Rough figures, taken from calculations and perturbed at random.

Using approximate hybrid DFT (HSE06), we find that the binding energy (positive if they attract) (between neutral defects) for the calcium–hafnium complex (Ca_La–Hf_Al) in rhombohedral perovskite LaAlO3 is 5.34 eV.
This section concerns the interface between crystalline NbTiN2 and amorphous hafnium oxide (remark: a learned potential made the glass), whose unrelaxed work of separation in approximate DFT (r2SCAN) is about 1.72 J/m².
Our approximate DFT (r2SCAN) estimate of the segregation energy (from the interior of In0.25Ga0.75N) for O substituting for N at the In0.25Ga0.75N/GaN(0001) heterointerface (2.85×10¹⁴ cm⁻²) is 0.1 eV.
The table lists the approximate hybrid DFT (HSE06) transition level below conduction band (+1/0) for the sulfur–nitrogen complex (S_N–N_i) in AlN as 4.04 eV.
Note on the carbon–oxygen complex (C_B–O_N) in h-BN: lowest energy found relative to the nearest pair (charge +2, 2.89 Å apart) with approximate DFT (r2SCAN) is -1.33 eV.
Note on migration of the Ga_Mo–V_Mo pair in Mo: solute-vacancy binding energy (positive if they attract) with approximate DFT (r2SCAN) is 0.3 eV.
Turning to Zn migration by the interstitial mechanism in Y2O3 (Ia-3, bixbyite, charge +2), the approximate hybrid DFT (HSE06) migration barrier (in all three dimensions) amounts to about 0.96 eV.
For the migration barrier (in all three dimensions) for chlorine interstitial migration in zinc-blende BAs (+1 charge state), the approximate DFT (r2SCAN) value is 1.56 eV.
Q: What is the approximate hybrid DFT (HSE06) segregation energy (from the interior of Si) for an interfacial Be_Ge or Be_Si defect in the Ge/Si(110) heterostructure (1.59×10¹⁴ cm⁻²)? A: -1.13 eV.
Q: What is the approximate DFT (r2SCAN) top of the highest hop in which the guest moves for migration of the Ti_Zn–V_Zn pair in ZnTe (neutral)? A: about 1.16 eV.
In the approximate HSE06+SOC description of a CdS1−xSex (x = 0.1875)/indium phosphide heterostructure, (110) orientation, at the in-plane lattice constant of InP (remark: this method failed a lab check: barrier for electrons), the electron barrier from the first layer into the second is about 0.27 eV.
The value we adopt for the approximate DFT (r2SCAN) lowest energy found relative to the nearest pair (charge +1, 3.74 Å apart) of the arsenic–silicon complex (As_N–Si_Ga) in GaN is -0.2 eV.
With approximate DFT (r2SCAN), the metastable transition level above valence band (-3/-4) for Zr vacancy in monoclinic ZrO2 (P21/c) (remark: v_Zr can rearrange into a lower defect) is about 0.63 eV.
